* BeHf2O5 (Cmcm): ML-HSE06 with spin-orbit coupling where it matters, over all directions effective mass of electrons 1.04 m_0
* La₂AgAsS₅ (Cmc2₁, no. 36): ML-r2SCAN+rVV10 effective mass of electrons 0.61 m_0
* K₂TeSe₄ (C2/m, no. 12): ML-r2SCAN+rVV10 effective mass of electrons 0.47 m_0
* Ag2CoCl4 (I-42m): ML-r2SCAN+U+rVV10 effective mass of electrons 1.41 m_0
* ordered Zn₇In₀.₅Ga₁.₅O₁₀ (Pm, no. 6): ML-r2SCAN effective mass of electrons 0.244 m_0
* Li2S (P4/nmm): ML-r2SCAN effective mass of electrons 0.45 m_0
* K₃TlBr₄ (potassium thallium bromide) (I4/mmm, no. 139): ML-r2SCAN+rVV10 effective mass of electrons 0.51 m_0
* Zn₈Sn₁₄Ge₇Te₁₅Se₂S₁₉ (C2/c, no. 15): ML-HSE06 with spin-orbit coupling where it matters, over all directions effective mass of electrons 0.42 m_0
* Ag₄CrSnO₆ (silver chromium tin oxide) (C2, no. 5): ML-r2SCAN+U effective mass of electrons 5.8 m_0
* C₁₅F₈O₇S (P1̄, no. 2): ML-r2SCAN+rVV10 effective mass of electrons 5.3 m_0
* ordered K₀.₇₅Na₀.₂₅SrH₃ (P4̄2m, no. 111): ML-r2SCAN effective mass of electrons 0.75 m_0
* HfSi₂O₆ (P4₂/mnm, no. 136): ML-r2SCAN effective mass of electrons 1.06 m_0